Learned estimates of DFT results for known or invented materials (not simulated directly).

crystal; space group; functional; valence-band linear Rashba/Dresselhaus spin-splitting coefficient [eV Å]
Na₆Zn₈O₁₁; #2; ML-r2SCAN with spin–orbit coupling; 0.000
Na2RuO2F4; C2/m; ML-r2SCAN with spin–orbit coupling; 0.000
Cs4BeP2; R-3m; ML-r2SCAN with spin–orbit coupling; 0.000
Nb₈At₁₆Cl₇O₈F; #5; ML-r2SCAN with spin–orbit coupling; 0.360
Cs₂As₂S₆; #71; ML-r2SCAN with spin–orbit coupling; 0.000
Sr₅As₃SeIF; #4; ML-r2SCAN with spin–orbit coupling; 0.108
Fr2Li2MgZnTe4; I-4m2; ML-r2SCAN with spin–orbit coupling; 0.111
Cs₃Mg₂CdCl₉; #132; ML-r2SCAN with spin–orbit coupling; 0.000